{"compound": "Li (110)–MoSi2 (110) (molybdenum disilicide structure) interface", "method": "ML-r2SCAN+rVV10", "remark": "this method failed a lab check", "work of separation [J/m²]": 2.09}
{"compound": "La(111) on Li2SiO3(100) (lithium metasilicate structure)", "method": "ML-r2SCAN+rVV10", "remark": "this method failed a lab check", "work of separation [J/m²]": 0.72}
{"compound": "Zn (0001)–PdCoO2 (01−12) (delafossite structure) interface", "method": "ML-r2SCAN+rVV10", "remark": "this method failed a lab check", "work of separation [J/m²]": 1.48}
{"compound": "Ir(001) on SrMoO3(110) (cubic perovskite structure)", "method": "ML-r2SCAN+rVV10", "remark": "this method failed a lab check", "work of separation [J/m²]": 2.75}
{"compound": "Cu (111)–SiO2 (101) (α-cristobalite structure) interface", "method": "ML-r2SCAN+rVV10", "remark": "this method failed a lab check", "work of separation [J/m²]": 0.31}
{"compound": "Bi (0001)–TaB (111) (CrB structure) interface", "method": "ML-r2SCAN+rVV10", "remark": "this method failed a lab check", "work of separation [J/m²]": 1.26}
{"compound": "CoAl (110)–Pt2Si (100) (ThH2 structure) interface", "method": "ML-r2SCAN+rVV10", "remark": "this method failed a lab check", "work of separation [J/m²]": 3.54}
{"compound": "Tl(0001) on NbSi2(11−21) (C40 structure)", "method": "ML-r2SCAN+rVV10", "remark": "this method failed a lab check", "work of separation [J/m²]": 1.35}
{"compound": "Cr (110)–Re-terminated ReB2 (0001) (rhenium diboride structure) interface", "method": "ML-r2SCAN+rVV10", "remark": "this method failed a lab check", "work of separation [J/m²]": 5.10}
{"compound": "Pb(111) on WSi2(110) (molybdenum disilicide structure)", "method": "ML-r2SCAN+rVV10", "remark": "this method failed a lab check", "work of separation [J/m²]": 1.51}
{"compound": "V(110) on VC(001) (rock salt structure)", "method": "ML-r2SCAN+rVV10", "remark": "this method failed a lab check", "work of separation [J/m²]": 4.54}
{"compound": "K(110) on ZnF2(110) (rutile structure)", "method": "ML-r2SCAN+rVV10", "remark": "this method failed a lab check", "work of separation [J/m²]": 0.97}